Machine-learning estimates, not calculations

compound & symmetry & case & theory & migration barrier [eV] \\
\hline
rutile SnO2 & P4_2/mnm & migration of the Sc interstitial, charge state +1 & ML-estimated HSE06 & 0.88 \\
zinc blende ZnTe & F-43m & migration of the Au interstitial, charge state +1 & estimated r2SCAN & 0.38 \\
diamond-cubic Ge & Fd-3m & Ge-vacancy-assisted migration of Ge-site W, charge state +1 & ML-predicted r2SCAN & 1.66 \\
hexagonal BN & P6_3/mmc & migration of the Pt interstitial, charge state +1 & ML-r2SCAN & 0.39 \\
zinc blende CdTe & F-43m & migration of the In interstitial, charge state +3 & ML-estimated r2SCAN & 1.1 \\
3C-SiC & F-43m & migration of the W interstitial, charge state 0 & estimated r2SCAN & 2.06 \\
corundum Al2O3 & R-3c & migration of the Te interstitial, charge state +2 & surrogate r2SCAN & 2.37 \\
Ga2O3 & C2/m & Hf migration by the interstitial mechanism, β-phase, charge +2 & ML-HSE06 & 1.99 \\
zinc blende ZnS & F-43m & migration of the Co interstitial, charge state +1 & ML-r2SCAN & 0.61 \\
rutile GeO2 & P4_2/mnm & migration of the Se interstitial, charge state +6 & ML-r2SCAN & 1.92 \\
Y2O3 & Ia-3 & Se migration by the vacancy mechanism, bixbyite, on O's site, paired with a vacancy of O, charge -2 & ML-estimated HSE06 & 3.24 \\
cuprite Cu2O & Pn-3m & migration of the Mn interstitial, charge state +3 & surrogate r2SCAN & 0.73 \\
α-quartz SiO2 & P3_221 & O-vacancy-assisted migration of O-site P, charge state +1 & ML-r2SCAN & 4.02 \\
diamond-cubic C & Fd-3m & migration of the W interstitial, charge state +1 & ML-HSE06 & 2.98 \\
zinc blende GaP & F-43m & migration of the N interstitial, charge state +1 & ML-estimated r2SCAN & 1.43 \\
Y3Al5O12 & Ia-3d & C migration by the interstitial mechanism, garnet, charge -2 & estimated r2SCAN & 1.3 \\